Compound & Space group & Method & Result \\
\hline
Rb4GeS4 & P42/nmc & ML-HSE06 hybrid DFT & estimated E$_{gap}$ 3.58 eV \\
(110) KLaS$_{4}$ surface & P4/nbm & ML-r²SCAN+rVV10 & ionization potential (IP) 4.55 eV \\